formula; space group; system; method; remark; result
amorphous Ge26Te69S5; -; -; ML-r²SCAN with HSE06's shift; "a learned potential made the glass; this method failed a lab check"; estimated Tauc gap 0.60 eV
Fe2Ge2O7; No. 14; N dopant on an O site (N_O); ML-r²SCAN with HSE06 band edges; further charges may be stable; transition level ε(0/+) measured from the VBM 1.24 eV
double-layer MnAs2Se4; -; -; ML-r²SCAN+rVV10; this method failed a lab check; interlayer separation energy 0.307 J/m^2
AlLiO2; No. 33; -; ML-DFT (r2SCAN); -; high-frequency dielectric constant 2.66
amorphous Se86Si7Te7; -; -; ML-r²SCAN+rVV10; a learned potential made the glass; dens. 4.16 g/cc
Er in contact with AlGaN2(0001); -; -; ML-r²SCAN with HSE06 band edges; "this method failed a lab check; 4f levels left out"; n-SBH 1.21 eV
Zn3TeS2 (01-14); No. 156; -; ML-r²SCAN+rVV10; -; surface energy γ 0.48 J/m^2
TlSrB5O10; P21/c; -; ML-hybrid DFT (HSE06); -; estimated band gap 3.82 eV
Li2FeO4; Fd-3m; -; ML-DFT (r2SCAN); without LO-TO splitting; ω_max(Γ) 842 cm⁻¹
WZr2N4 (0001); No. 176; from the bulk band edges; ML-hybrid DFT (HSE06); -; ionization potential (IP) 4.42 eV
PtF2; No. 62; -; ML-r²SCAN+D4; -; bulk modulus B 37.3 GPa
Mo3K2O10; No. 62; -; ML-r²SCAN+U+rVV10; -; shear modulus μ 18.4 GPa